crystal; space group; theory; remark; result
KTlCaCl6; P-31c; ML-r2SCAN+rVV10; -; valence-band hole effective mass 12.0 m0
CoZn2F6; R-3m; ML-r2SCAN+U; -; valence-band hole effective mass 20.6 m0
Tl(0001)/NbN(110); -; ML-r2SCAN+rVV10; this method failed a lab check; W_sep 1.60 J m⁻²
Ta2Co3P2Au; P3m1; ML-DFT-r2SCAN; -; ω_p 2.03 eV
Co2Ba3O7; Ccce; ML-DFT-r2SCAN; -; effective mass of electrons 7.4 m0
Mg3LaCa2As6 (01-12) surface; R-3m; ML-DFT-r2SCAN; -; surface energy γ 0.56 J m⁻²
Os(0001)/TeO2(100); -; ML-r2SCAN+rVV10; this method failed a lab check; W_sep 1.31 J m⁻²
YLaBi; P-62m; ML-DFT-r2SCAN; -; electrical resistivity at 300 K 101 micro-ohm cm